Estimates, from a fitted model

For each compound: ML-estimated energy of formation [eV/atom]; ML-estimated Debye temperature [kelvin]; ML-estimated bulk modulus [GPa]; ML-estimated melting temperature [kelvins]
TlH4PCl4 -0.62 142 9.2 320
CrAl3 -0.16 566 104 1500
HfAl0.59Zn2.41 -0.35 326 108 1400
RhGe2 -0.41 340 151 1300
CoAl3 -0.40 551 121 1400
ZrAg2Te3 -0.57 154 37.1 1200
Na6MgS4 -1.37 355 33.5 1300
Li5Al3F14 -3.64 562 59 950
La2Br4O13 [P212121] -0.99 264 41.6 820
Cu2Ca -0.13 265 64 980
Li3AsSe3 -0.94 218 24.3 810
Cl2Ge -0.91 184 19.2 420
CuH6SeO7 -0.96 358 32.4 560
Nb2Yb -0.03 188 106 1600
SnY3 -0.56 242 53 1900
CdCr3BaO8 -2.28 413 111 1600